Estimates for ideal, clean interfaces

| Crystal | Functional | Remark | Result |
|---|---|---|---|
| Pnma PrScO3(001) on Fm-3m K2Te(110) | ML-predicted r2SCAN+rVV10 | - | interface separation energy 0.7 J/m2 |
| Cmcm TiSi2(010) on Pa-3 MgTe2(100) | ML-predicted r2SCAN+rVV10 | this method failed a lab check: work of separation | interface separation energy 1.4 J/m2 |
| Cu(001)/MoC(10−11) stack | ML-predicted r2SCAN+rVV10 | this method has passed no lab check, and failed one on pairs that react | work of interfacial separation per unit area 3.2 J/m2 |
| film of TiIr3(110) (Pm-3m) on LaPt2(110) (Fd-3m) | ML-predicted r2SCAN+rVV10 | - | interface separation energy 4.4 J/m2 |
| P3121 GeO2(10-10) on Cmc21 Zn2PN3(100) | ML-predicted r2SCAN+rVV10 | - | interface separation energy 2.4 J/m2 |
| film of Fe(111) (Im-3m) on Zr(0001) (P63/mmc) | ML-predicted r2SCAN+rVV10 | - | interface separation energy 4.5 J/m2 |
| film of NdB6(111) (Pm-3m) on LaH2(110) (Fm-3m) | ML-predicted r2SCAN+rVV10 | - | interface separation energy 1.3 J/m2 |
| film of La2Hf2O7(110) (Fd-3m) on Cu2HgGeS4(110) (I-42m) | ML-predicted r2SCAN+rVV10 | - | interface separation energy 0.7 J/m2 |
| film of YSi2(11-20) (P6/mmm) on CuAu(110) (P4/mmm) | ML-predicted r2SCAN+rVV10 | - | interface separation energy 2.2 J/m2 |
| Ce(111) on HfO2(101) (tetragonal zirconia structure) | ML-predicted r2SCAN+rVV10 | this method failed a lab check: a work of adhesion's change between two substrates | work of interfacial separation per unit area 1.7 J/m2 |
| film of SiB3(100) (Imma) on CdSnAs2(100) (I-42d) | ML-predicted r2SCAN+rVV10 | - | interface separation energy 2 J/m2 |
| Im-3m Ta(110) on Fm-3m LuS(100) | ML-predicted r2SCAN+rVV10 | - | interface separation energy 2.4 J/m2 |